compound & space group & system & method & remark & result \\
\hline
La3Y21Sn4Bi28 & P-6m2 & - & ML-r2SCAN+rVV10 & - & predicted band gap 0.00 eV \\
LaZr2N3 & P-3m1 & - & ML-DFT (r2SCAN) & - & E$_{form}$ -1.81 eV/atom \\
amorphous Si80Ta12Mo8 oxide & - & - & ML-DFT (r2SCAN) & a learned potential made the glass & low-frequency dielectric constant 5.12 \\
cubic YSe(100)/cubic Li$_{3}$Sb(110) interface, fit 2 & - & - & ML-r2SCAN+rVV10 with HSE06 band edges & this method failed a lab check & barrier height Φ$_{Bn}$ 0.34 eV \\
crystalline Hf$_{3}$NiN$_{4}$/a-HfO$_{2}$ & - & - & ML-DFT (r2SCAN) & a learned potential made the glass; this method failed a lab check & WF_eff 3.86 eV \\
glassy Al$_{0.53}$Si$_{0.47}$O$_{0.941}$N$_{0.529}$ & - & - & ML-DFT (r2SCAN) & a learned potential made the glass & formation energy -2.28 eV/atom \\
AgAs$_{2}$GeNaPt$_{9}$ & Amm2, No. 38 & - & ML-DFT (r2SCAN) & - & bulk resistivity at room temperature 30.7 micro-ohm cm \\
2L-MnS & - & - & ML-r2SCAN+rVV10 & this method failed a lab check & separation work 0.381 J/m2 \\
NH4GeBO4 & P-6m2 & - & ML-r2SCANh & - & electronic dielectric constant 2.62 \\
AgF$_{6}$Ge & P312, No. 149 & - & ML-DFT (r2SCAN) & without LO-TO splitting & ω$_{max}$(Γ) 636 1/cm \\
largely disordered Al3Ir on amorphous Al2O3 & - & - & ML-DFT (r2SCAN) & a learned potential made the glass & unrelaxed work of separation 2.31 J/m2 \\
BaSeSnTe & P$\bar{1}$, No. 2 & Sn antisite on the Te site, at the chemical potential limit most favorable to the defect & ML-r2SCAN+rVV10 with HSE06 band edges & further charges may be stable & midgap formation energy 1.72 eV \\